Estimates for ideal, clean interfaces

Crystal  Theory  Remark  Work of separation [J/m²]
TaS<sub>2</sub> (0001) [P6<sub>3</sub>/mmc] on a ScAlN<sub>2</sub> (110) [Pmc2<sub>1</sub>] [wurtzite (10-10)] substrate  estimated r2SCAN+rVV10  this method failed a lab check: work of separation  0.8
Ni<sub>2</sub>Si (001) [Pnma] on an Y<sub>2</sub>Ti<sub>2</sub>O<sub>7</sub> (110) [Fd-3m] substrate  estimated r2SCAN+rVV10  this method failed a lab check: work of separation  1.7
WC (10-10) [P-6m2] on a Ni<sub>3</sub>Se<sub>2</sub> (10-11) [R32] substrate  estimated r2SCAN+rVV10  -  2.2
Cu<sub>3</sub>VS<sub>4</sub> (100) [P-43m] on a Ba<sub>4</sub>Sb<sub>2</sub>O (001) [I4/mmm] substrate  estimated r2SCAN+rVV10  -  1.3
P4/nmm TmOI(001) on Fm-3m CsF(100)  estimated r2SCAN+rVV10  -  0.2
V<sub>2</sub>C (110) [Pbcn] on a Pb (110) [Fm-3m] substrate  estimated r2SCAN+rVV10  -  3.1
P6/mmm FeSn(10-10) on I4/mmm K2HgO2(110)  estimated r2SCAN+rVV10  this method failed a lab check: work of separation  1.4
Pnnm NiSb2(101) on I41md NbP(101)  estimated r2SCAN+rVV10  -  1.8
ScAlN<sub>2</sub> (110) [Pmc2<sub>1</sub>] [wurtzite (10-10)] on a BaAgSb (10-10) [P6<sub>3</sub>/mmc] substrate  estimated r2SCAN+rVV10  -  1
YGe<sub>3</sub> (010) [Cmcm] on a Sn (100) [I4<sub>1</sub>/amd] substrate  estimated r2SCAN+rVV10  -  1.9
Cu (100) [Fm-3m] on a La<sub>2</sub>O<sub>2</sub>Te (102) [I4/mmm] substrate  estimated r2SCAN+rVV10  this method failed a lab check: work of separation  0.9
LaAlO<sub>3</sub> (0001) [R-3c] on an YFeO<sub>3</sub> (110) [Pnma] substrate  estimated r2SCAN+rVV10  -  3.9
P-6m2 ZrTe(10-10) on P63/mcm Zr5Al3C(10-10)  estimated r2SCAN+rVV10  -  1.7
Cu<sub>2</sub>SnTe<sub>3</sub> (010) [Imm2] on a TiNiSn (110) [F-43m] substrate  estimated r2SCAN+rVV10  this method failed a lab check: work of separation  2.3
Pd<sub>3</sub>Te<sub>2</sub> (010) [Cmcm] on a PrHg (110) [Pm-3m] substrate  estimated r2SCAN+rVV10  -  2.2
ScAl<sub>3</sub> (110) [Pm-3m] on a TaSe<sub>3</sub> (10-2) [P2<sub>1</sub>/m] substrate  estimated r2SCAN+rVV10  -  1.5
HoMg (110) [Pm-3m] on a CuGaS<sub>2</sub> (103) [I-42d] substrate  estimated r2SCAN+rVV10  this method failed a lab check: work of separation  2.5
HgPo (100) [Fm-3m] on a Nb (100) [Im-3m] substrate  estimated r2SCAN+rVV10  -  2.8
Cu (110) [Fm-3m] on a CaSb<sub>2</sub>O<sub>6</sub> (11-20) [P-31m] substrate  estimated r2SCAN+rVV10  this method failed a lab check: work of separation  1.7
P4/nmm TaMoN(001) on Pm-3m PrMg(100)  estimated r2SCAN+rVV10  -  1.9
ZnGa<sub>2</sub>O<sub>4</sub> (111) [Fd-3m] on a K<sub>3</sub>P (10-10) [P6<sub>3</sub>/mmc] substrate  estimated r2SCAN+rVV10  -  2.3
CuAl<sub>2</sub> (101) [I4/mcm] on a TiAl<sub>3</sub> (101) [I4/mmm] substrate  estimated r2SCAN+rVV10  -  2.9
MoSi<sub>2</sub> (001) covered by Ga (010)  estimated r2SCAN+rVV10  this method has passed no lab check, and failed one on pairs that react  2.2
TaS<sub>2</sub> (0001) [P6<sub>3</sub>/mmc] on a ZrTe (11-20) [P-6m2] substrate  estimated r2SCAN+rVV10  -  1.3
Al (111) [Fm-3m] on a TaO<sub>2</sub> (110) [P4<sub>2</sub>/mnm] substrate  estimated r2SCAN+rVV10  -  1.6
KCl (001) covered by K (110)  estimated r2SCAN+rVV10  this method failed a lab check: a work of adhesion's change between two substrates  0.2
P213 CoSi(110) on Pnma GaO2H(100)  estimated r2SCAN+rVV10  this method failed a lab check: work of separation  0.5
Ba<sub>3</sub>V<sub>2</sub>O<sub>8</sub> (01-12) [R-3m] on a CdTe (110) [F-43m] substrate  estimated r2SCAN+rVV10  -  0.4
Pnnm RuSb2(010) on I-42d CaGeN2(110)  estimated r2SCAN+rVV10  -  0.8
Nb<sub>5</sub>Si<sub>3</sub> (110) [I4/mcm] on a HfSi<sub>2</sub> (001) [Cmcm] substrate  estimated r2SCAN+rVV10  -  3.5
Pm-3m LuMg(111) on Fm-3m CeO2(111)  estimated r2SCAN+rVV10  this method failed a lab check: work of separation  2.5
KNdTe<sub>2</sub> (10-14) [R-3m] on a LaTaO<sub>4</sub> (100) [P2<sub>1</sub>/c] substrate  estimated r2SCAN+rVV10  -  0.7